Within ML-r2SCAN+rVV10, Ba6P3IBr2 in P-3m1 is found to have a hole effective mass in the ab plane of 4.0 mₑ.
Within ML-r2SCAN, Sr2Re6Se11 in R-3c is found to have a hole effective mass in the ab plane of 1.88 mₑ.
CsNaTiBr6 in P-31c was studied in ML-r2SCAN+rVV10, where its hole effective mass in the ab plane equals 9.8 mₑ.
Within ML-r2SCAN+U, NbSiIrO6 in P42nm is found to have a hole effective mass in the ab plane of 2.94 mₑ.
Cd2MgAs2 in P-3m1 was studied in ML-r2SCAN+rVV10, where its hole effective mass in the ab plane equals 0.64 mₑ.
V5YK2O15 in P4/mbm was studied in ML-r2SCAN, where its hole effective mass in the ab plane equals 8.8 mₑ.
Within ML-r2SCAN+rVV10, MoAg2Se4 in I-42m is found to have a hole effective mass in the ab plane of 0.60 mₑ.
Within ML-r2SCAN, GaAgCaH6 in P42nm is found to have a hole effective mass in the ab plane of 0.83 mₑ.
Ta2YRb3O8 in P-3m1 was studied in ML-r2SCAN, where its hole effective mass in the ab plane equals 5.6 mₑ.
Within ML-r2SCAN+U, FeLuTeO6 in P-31c is found to have a hole effective mass in the ab plane of 7.7 mₑ.
Ag2MgGeS4 in I-42m was studied in ML-r2SCAN+rVV10, where its hole effective mass in the ab plane equals 1.16 mₑ.
Within ML-r2SCAN, Lu4Y2S9 in P-3c1 is found to have a hole effective mass in the ab plane of 1.20 mₑ.
Within ML-r2SCAN+rVV10, BiLa3K4S8 in R-3m is found to have a hole effective mass in the ab plane of 1.36 mₑ.
Sr4GeSi in R-3m was studied in ML-r2SCAN, where its hole effective mass in the ab plane equals 2.17 mₑ.
Within ML-r2SCAN+rVV10, Li8Al16AsP7Se16 in I-4m2 is found to have a hole effective mass in the ab plane of 0.90 mₑ.
K3N in P63/mmc was studied in ML-r2SCAN+rVV10, where its hole effective mass in the ab plane equals 5.9 mₑ.
Nb3TlO8 in P-3 was studied in ML-r2SCAN, where its hole effective mass in the ab plane equals 2.70 mₑ.
Within ML-r2SCAN, Ti3Rb2OF12 in R-3m is found to have a hole effective mass in the ab plane of 16.4 mₑ.
KRb3Fr4H8 in R-3m was studied in ML-r2SCAN+rVV10, where its hole effective mass in the ab plane equals 0.86 mₑ.
Rb3Hg2Cl7 in I4/mmm was studied in ML-r2SCAN+rVV10, where its hole effective mass in the ab plane equals 0.63 mₑ.
Within ML-r2SCAN, CsLiRuF6 in P312 is found to have a hole effective mass in the ab plane of 29.3 mₑ.
Na2TaNbO6 in R3 was studied in ML-r2SCAN, where its hole effective mass in the ab plane equals 3.7 mₑ.
Within ML-r2SCAN+U+rVV10, Rb3MnCl7 in P4/mbm is found to have a hole effective mass in the ab plane of 6.3 mₑ.
Within ML-r2SCAN, Li2O2 in P-62m is found to have a hole effective mass in the ab plane of 4.4 mₑ.